Estimates, from a fitted model

ML-estimated cell parameter a [Å]:
Gd3AlNiS7 (No. 173): 9.53
EuNiH4Pd (No. 198): 5.885
Ca0.8Na0.2Fe2As2 (No. 139): 3.920
Tm0.096Sc0.978Y0.9075Nd0.0185O3 (No. 206): 10.71
AuCo2P2 (I4/mmm): 3.709
RbTi3Si2As6O25 (No. 163): 7.47
Au2Eu3 (R-3): 8.86
KCdCo2F7 (Fd-3m): 9.13
Gd0.4La1.6Ni7 (No. 194): 5.451
NdSeAu2 (Fm-3m): 6.56
CaO6Rb2 (P42/mnm): 5.537
HfMgAg2 (No. 225): 6.69
GaSbTeBr4 (No. 82): 8.81
SrMgAg (P-62m): 7.81
Ca3Cu2Ge3O12 (No. 88): 8.00
NiMg3(CO3)4 (No. 155): 5.599